Surrogate-model predictions

| crystal | space group | case | functional | result |
|---|---|---|---|---|
| α-Al2O3 | R-3c | Ca on Al's site next to Ta on Al's site | estimated HSE06 | pairing energy (positive means attraction) for (Ca_{Al}–Ta_{Al})[+1] from Ca_{Al}[-1] + Ta_{Al}[+2] 1.15 eV |
| m-HfO2 | - | pair made of calcium incorporated on the hafnium sublattice and copper incorporated on the hafnium sublattice (CaHf–CuHf) | ML-HSE06 | pairing energy (positive means attraction) for neutral pair from neutral constituents 1.14 eV |
| InGaZnO4 | P2/m | W on In's site next to interstitial Na, an ordered alloy | ML-HSE06 | pairing energy (positive means attraction) for (W_{In}–Na_{i})[+4] from W_{In}[+3] + Na_{i}[+1] -0.86 eV |
| β-Ga2O3 | - | pair made of zirconium incorporated on the gallium sublattice and a vanadium interstitial defect | ML-HSE06 | pairing energy (positive means attraction) for EF at the CBM 0.16 eV |
| molybdenite (MoS2) | P63/mmc | pair made of fluorine incorporated on the sulfur sublattice and iron incorporated on the molybdenum sublattice (FS–FeMo) | estimated HSE06 | pairing energy (positive means attraction) for EF at midgap 0.07 eV |
| cubic Sc2O3 | Ia-3 | pair made of gallium incorporated on the scandium sublattice and titanium incorporated on the scandium sublattice (GaSc–TiSc) | estimated HSE06 | pairing energy (positive means attraction) for (Ga_{Sc}–Ti_{Sc})[-3] from Ga_{Sc}[-2] + Ti_{Sc}[-1] -0.2 eV |
| wurtzite ZnO | P63mc | Na on Zn's site next to Ta on Zn's site | ML-HSE06 | pairing energy (positive means attraction) for EF at the CBM 0.71 eV |
| anatase TiO2 | - | pair made of copper incorporated on the titanium sublattice and phosphorus incorporated on the oxygen sublattice (CuTi–PO) | ML-HSE06 | pairing energy (positive means attraction) for (Cu_{Ti}–P_{O})[0] from Cu_{Ti}[-3] + P_{O}[+3] 2.21 eV |
| CuAu-I ordered InGaAs2 | P-4m2 | Be on Ga's site next to Nb on In's site, an ordered alloy | surrogate HSE06 | pairing energy (positive means attraction) for neutral pair from neutral constituents 0.49 eV |
| magnesium oxide (MgO) | - | pair made of niobium incorporated on the magnesium sublattice and a hydrogen interstitial defect (Nb_{Mg}–H_{i}) | ML-estimated HSE06 | pairing energy (positive means attraction) for (Nb_{Mg}–H_{i})[-1] from Nb_{Mg}[0] + H_{i}[-1] 0.84 eV |
| C | Fd-3m | Ga on C's site next to P on C's site | surrogate HSE06 | pairing energy (positive means attraction) for EF at midgap -0.34 eV |
| gallium nitride (GaN) | - | pair made of lithium incorporated on the gallium sublattice and the nitrogen self-interstitial (Li_{Ga}–N_{i}) | ML-HSE06 | pairing energy (positive means attraction) for neutral pair from neutral constituents 4.07 eV |
| fluorite CeO2 | - | pair made of carbon incorporated on the oxygen sublattice and a potassium interstitial defect (C_{O}–K_{i}) | surrogate HSE06 | pairing energy (positive means attraction) for (C_{O}–K_{i})[+7] from C_{O}[+6] + K_{i}[+1] -0.49 eV |
| α-BeO | - | pair made of arsenic incorporated on the oxygen sublattice and nickel incorporated on the beryllium sublattice (AsO–NiBe) | ML-HSE06 | pairing energy (positive means attraction) for neutral pair from neutral constituents 1.28 eV |
| bixbyite In2O3 | - | pair made of calcium incorporated on the indium sublattice and the oxygen self-interstitial (Ca_{In}–O_{i}) | ML-estimated HSE06 | pairing energy (positive means attraction) for (Ca_{In}–O_{i})[+1] from Ca_{In}[-1] + O_{i}[+2] 1.68 eV |
| Si | - | pair made of substitutional platinum and a chromium interstitial defect (Pt_{Si}–Cr_{i}) | ML-estimated HSE06 | pairing energy (positive means attraction) for neutral pair from neutral constituents 1.62 eV |